compound, symmetry, method, result
NaSc₃(SO₄)₂(OH)₆, #5, ML-r2SCAN+U, elastic anisotropy (universal index) 0.75
ordered Mg₀.₅Zn₄.₅Al, #141, ML-r2SCAN meta-GGA, λ_dip (reflectance) 590 nm